## Ca(OH)F (P2$_1$2$_1$2$_1$)
ML-DFT-r2SCAN results
highest piezoelectric harvester figure of merit: 0.9 GPa

## SiSe (C2)
ML-r²SCAN and r²SCAN+rVV10 results
max. polar LO freq.: 523 cm⁻¹

## Cs2NiSi2 (C2/m)
ML-DFT-r2SCAN results
longitudinal sound velocity: 3.0 km s⁻¹

## Ag$_2$Cu$_2$TiSe$_4$ (I$\bar{4}$2m)
ML-DFT-r2SCAN results
energy difference between the first and second conduction bands: 0.2 eV

## Mo2La3Ge3 (P63/mcm)
ML-DFT-r2SCAN results
T$_D$: 280 K

## CsAsH$_2$ (P$\bar{4}$)
ML-DFT-r2SCAN results
hole effective mass along the c axis: 1.4 m₀

## Ca$_3$Bi$_2$Sb (Cmcm)
ML-DFT-r2SCAN results
ε′(633 nm): 3

## Rb$_2$TiTeS$_2$ (Cmcm)
ML-r²SCAN+rVV10 results
stiffness coefficient c$_{44}$: 11 GPa